HfGeO4 (space group I41/a)
functional: ML-HSE
estimated minimum direct band gap: 6.35 eV

orthorhombic CuI2 (space group #62)
functional: ML-HSE
estimated minimum direct band gap: 1.33 eV

tetragonal ZrWO4 (space group #141)
functional: ML-r2SCAN+U
estimated minimum direct band gap: 3.03 eV

orthorhombic CaAu2SnS4 (space group #23)
functional: ML-r2SCAN+rVV10
estimated minimum direct band gap: 1.89 eV

Cs6CaSi3AgP7 (space group I4/m)
functional: ML-HSE
estimated minimum direct band gap: 2.04 eV

tetragonal Cu2ZnZrSe4 (space group #121)
functional: ML-r²SCAN
estimated minimum direct band gap: 1.20 eV

trigonal Ra3CoNb2O9 (space group #164)
functional: ML-r²SCAN
estimated minimum direct band gap: 1.83 eV

rhombohedral BBiO3 (space group #161)
functional: ML-HSEsol
estimated minimum direct band gap: 4.69 eV

Y2TiSi3O11 (space group P21/c)
functional: ML-HSE
estimated minimum direct band gap: 5.09 eV

monoclinic PaBrCl3 (space group #12)
functional: ML-r2SCAN+rVV10
estimated minimum direct band gap: 0.92 eV

rhombohedral AlIn3VS8 (space group #160)
functional: ML-HSE
estimated minimum direct band gap: 1.59 eV

trigonal MgAl2Pt2O8 (space group #147)
functional: ML-r²SCAN
estimated minimum direct band gap: 2.63 eV